Estimated by a model fitted to DFT

Q: What does estimated r²SCAN+rVV10 give for InGaSb2(100) [zincblende (110)] deposited on cubic C(111)?
A: The work of separation is 2.72 J/m².

Q: What does estimated r²SCAN+rVV10 give for Ag(100) deposited on Ru2B3(10-12)?
A: The work of separation is 2.82 J/m².

Task: estimate the estimated r²SCAN+rVV10 result for I23 Bi12GeO20(100) on I-42d SiO2(110).
Answer: work of separation 1.88 J/m²

Q: What does estimated r²SCAN+rVV10 give for Ca4P2O(001) deposited on BeF2(10-11)?
A: The work of separation is 0.89 J/m².